compound	theory	areal energy density of the interface [J/m^2]
Nb3Ga2 on CdZnTe2(001)	ML-r2SCAN	0.96
6H-SiC(000-1) contacted by HfMo<sub>2</sub>	ML-r2SCAN	0.55
SiGe(001) contacted by YIn<sub>3</sub>	ML-r2SCAN	0.53
4H-SiC(0001) contacted by Ni	ML-r2SCAN	0.98
AuCu on CdZnTe2(001)	ML-r2SCAN	0.74
Si(111) contacted by PdTe	ML-r2SCAN	0.09
AlGaAs<sub>2</sub>(110) contacted by Mo<sub>8</sub>P<sub>5</sub>	ML-r2SCAN	1.31
RhGe on ZnSe(001)	ML-r2SCAN	1.30
CdS(0001) contacted by TiAl<sub>3</sub>	ML-r2SCAN	0.27
Sc3CoC4 on AlSb(001)	ML-r2SCAN	0.28
AlGaN<sub>2</sub>(10-10) contacted by Lu<sub>3</sub>Si<sub>5</sub>	ML-r2SCAN	0.18
AlGaSb<sub>2</sub>(110) contacted by ZrCu<sub>5</sub>	ML-r2SCAN	0.56
6H-SiC(0001) contacted by Yb	ML-r2SCAN	1.08
ZnS(001) contacted by TaPt<sub>3</sub>	ML-r2SCAN	1.53
BP(001) contacted by Ho	ML-r2SCAN	-1.07
Ni2Ge on Cd2SeTe(001)	ML-r2SCAN	1.11
ErSb on AlGaAs2(001)	ML-r2SCAN	0.38
O-terminated diamond(001) contacted by HfGa<sub>3</sub>	ML-r2SCAN	-3.49
GaP(001) contacted by Ta<sub>2</sub>C	ML-r2SCAN	1.02
InGaAs<sub>2</sub>(001) contacted by TaSi<sub>2</sub>	ML-r2SCAN	1.53
GaP(110) contacted by Ta	ML-r2SCAN	-0.08
InAs(110) contacted by ErSi	ML-r2SCAN	-0.28
Pd2Ga on 4H-SiC(0001)	ML-r2SCAN	1.53
4H-SiC(0001) contacted by NiSi<sub>2</sub>	ML-r2SCAN	1.57